Surrogate-model predictions

{"formula": "diamond cubic Si", "sg": "Fd-3m", "case": "Co_i-F_i pair", "xc": "ML-estimated HSE06", "neutral-state association energy [eV]": 1.57}
{"formula": "wurtzite AlN", "case": "Ca on Al's site next to interstitial N", "xc": "estimated HSE06", "binding energy (positive if they attract) (Ca_Al(-1) + N_i(0) → Ca_Al–N_i(-1)) [eV]": 0.52}
{"formula": "m-HfO2", "case": "interstitial Li next to interstitial O", "xc": "ML-HSE06", "binding energy at E_F = mid-gap [eV]": 0.98}
{"formula": "tetragonal SrTiO3", "case": "substitutional Zn on the Sr site paired with one Co atom in an interstitial position at nearest-neighbour distance", "xc": "ML-estimated HSE06", "charge-conserving binding energy for Zn_Sr(+1) + Co_i(+3) → Zn_Sr–Co_i(+4) [eV]": 0.78}
{"formula": "zinc-blende ZnSe", "case": "Ni at a site normally held by Zn as a nearest neighbour of Sn occupying one Zn site", "xc": "surrogate HSE06", "binding energy associated with Ni_Zn(0) + Sn_Zn(+2) → Ni_Zn–Sn_Zn(+2) [eV]": 0.07}
{"formula": "InGaZnO4", "sg": "P2/m", "case": "single S atom replacing O immediately neighbouring a vacancy on the Ga sublattice, an ordered alloy", "xc": "ML-HSE06", "binding energy (attraction positive) for S_O(+4) + v_Ga(0) + h⁺ → S_O–v_Ga(+5) [eV]": 5.71}
{"formula": "wurtzite GaN", "case": "Hf on Ga's site next to interstitial Ga", "xc": "ML-predicted HSE06", "fixed-charge binding energy for Hf_Ga(+1) + Ga_i(+3) → Hf_Ga–Ga_i(+4) [eV]": -1.05}
{"formula": "HfZrO4", "sg": "Pc", "case": "single Hf interstitial as a nearest neighbour of a single Ca atom replacing Hf, an ordered alloy", "xc": "estimated HSE06", "defect-pair binding energy for Ca_Hf(-2) + Hf_i(-1) → Ca_Hf–Hf_i(-3) [eV]": 0.19}
{"formula": "4H-SiC", "case": "Mg on Si's site next to S on C's site", "xc": "ML-predicted HSE06", "binding energy (positive if they attract) (Mg_Si(-1) + S_C(+2) → Mg_Si–S_C(+1)) [eV]": 1.86}
{"formula": "monoclinic ZrO2", "sg": "P21/c", "case": "nearest-neighbor pair of substitutional P on the Zr sublattice and Ga at a Zr site", "xc": "ML-estimated HSE06", "charge-conserving binding energy for Ga_Zr(+1) + P_Zr(+1) → Ga_Zr–P_Zr(+2) [eV]": 0.79}
{"formula": "bixbyite In2O3", "case": "Mo at a site normally held by In in the first coordination shell of one Ti atom in place of a host In atom", "xc": "ML-HSE06", "fixed-charge binding energy for Mo_In(+1) + Ti_In(+1) → Mo_In–Ti_In(+2) [eV]": -0.29}
{"formula": "β-Ga2O3", "sg": "C2/m", "case": "Re-on-Ga substitution directly beside La substituting for Ga", "xc": "ML-predicted HSE06", "binding energy (positive if they attract) (La_Ga(0) + Re_Ga(+1) → La_Ga–Re_Ga(+1)) [eV]": 0.12}
{"formula": "hexagonal La2O3", "sg": "P-3m1", "case": "scandium at a lanthanum site next to the oxygen vacancy", "xc": "estimated HSE06", "binding energy for all-neutral constituents [eV]": 0.12}
{"formula": "zinc-blende GaP", "case": "Mg_Ga-Ni_i complex", "xc": "ML-estimated HSE06", "association energy for Mg_Ga(-1) + Ni_i(0) → Mg_Ga–Ni_i(-1) [eV]": 0.23}
{"formula": "low quartz (SiO2)", "case": "Zn_Si substitution beside magnesium in place of one silicon atom", "xc": "ML-predicted HSE06", "binding energy (positive if they attract) (between neutral defects) [eV]": 2.96}
{"formula": "alpha-Al2O3", "case": "C at an O site paired with a F atom at an interstitial site", "xc": "surrogate HSE06", "energy lowering upon pairing, C_O(+1) + F_i(-1) → C_O–F_i(0) [eV]": 2.27}
{"formula": "zinc-blende GaAs", "sg": "F-43m", "case": "Ti on Ga's site next to a vacancy of Ga", "xc": "ML-estimated HSE06", "binding energy (Fermi level at mid-gap) [eV]": 0.91}
{"formula": "cuprite Cu2O", "case": "Si on the Cu site paired with an extra, interstitial H atom", "xc": "estimated HSE06", "binding energy (positive if they attract) (Fermi level at mid-gap) [eV]": 0.73}
{"formula": "rutile TiO2", "sg": "P42/mnm", "case": "W occupying one Ti site next to Mo occupying one Ti site", "xc": "ML-HSE06", "binding energy (positive if they attract) (Fermi level at mid-gap) [eV]": -0.01}
{"formula": "rhombohedral perovskite LaAlO3", "case": "single F atom replacing O in the first coordination shell of Ca occupying one Al site", "xc": "estimated HSE06", "pair binding energy for a Fermi level at mid-gap [eV]": 0.53}
{"formula": "β-Si3N4", "case": "K occupying one Si site directly beside a vacancy left by a missing Si atom", "xc": "surrogate HSE06", "reaction energy gain for K_Si(-1) + v_Si(-2) → K_Si–v_Si(-3) [eV]": 2.23}
{"formula": "bulk 2H-MoS2", "case": "Ge_Mo-Se_S complex", "xc": "ML-predicted HSE06", "binding energy (positive if they attract) (Fermi level at mid-gap) [eV]": -0.03}
{"formula": "diamond (carbon)", "case": "vanadium at an interstitial site neighboring N at an interstitial site", "xc": "ML-predicted HSE", "binding energy (positive if they attract) (N_i(-1) + vanadium_i(+1) → N_i–vanadium_i(0)) [eV]": 4.3}
{"formula": "cubic CdTe", "case": "I on the Te sublattice immediately neighbouring the Cu_Cd substitutional defect", "xc": "estimated HSE06", "binding energy when E_F lies at the valence band's top [eV]": 0.23}